Estimates, from a fitted model

For each compound: ML-estimated highest optical phonon frequency [wavenumbers]; ML-estimated fusion temperature [K]; ML-estimated thermal conductivity κ [W/(m K)]; ML-estimated energy of formation [eV atom⁻¹]
Sr3CaNb2O9 (P-3m1), 835, 2200, 2.19, -3.25
BeSiAs2 (I-42d), 553, 1700, 59, -0.29
As₈Se₃ (R-3m, #166), 261, 740, 1.49, -0.06
Br₀.₀₄SiTi₁.₉₆, 434, 2400, 17.4, -0.74
F₇K₂PdSb, 564, 750, 1.03, -2.43
Cs₀.₉₆K₀.₀₄AlN₄H₈, 3353, 660, 1.55, -0.50
BaCoS₀.₉₂N₀.₀₈O, 654, 1600, 1.78, -1.82
Ba₃In₃P₅, 315, 1400, 1.95, -0.86
La₂Al₅F₂₁, 692, 1200, 3.56, -4.05
Sr₆Cd₃W₃CO₁₉, 1051, 1800, 1.66, -2.54
Sr₃In₃N₅, 595, 1600, 5.2, -0.52
La₆SeO₁₂, 703, 2200, 2.46, -3.28
Sr0.7La1.3RhO4, 670, 2000, 2.06, -2.74
C₂NiAu, 1358, 1300, 20.0, 0.34
W₂SO₇, 1139, 940, 3.56, -1.83
Sr₆Mn₅O₁₅, 671, 1900, 2.20, -2.61
Ba₄Ta₃O₁₀, 637, 2100, 29.9, -3.15
SmIn3(BO3)4, 1335, 1700, 3.99, -2.58
Cs₂Rh₂Cl₆ (I4/m, #87), 328, 750, 0.81, -1.36
Li₂Mn₃SbO₈, 681, 1500, 3.01, -2.06
cesium hexafluorotantalate(V), 689, 590, 1.12, -3.43
Ba3CuMnO6, 619, 1700, 1.30, -2.41
BaCs₂Zr₃Nb₂O₁₃, 884, 1900, 1.20, -3.21
Cu₄GeAs₄, 265, 880, 11.8, -0.07
La2Cu2Cl, 201, 1100, 9.2, -0.90
EuFeS₂, 340, 1500, 1.94, -1.48
Ba5SrNd3In3O15, 641, 2000, 1.43, -2.92
LaGa0.9Sc0.1O3, 699, 1900, 3.53, -3.16
K₂Cu₃GaO₈, 719, 1100, 3.04, -1.17
HOSiN, 2431, 1100, 10.9, -1.66
Hg₂S₄Te, 383, 750, 0.63, -0.17
W₀.₉₂Cr₀.₀₈P₂, 530, 1900, 13.5, -0.40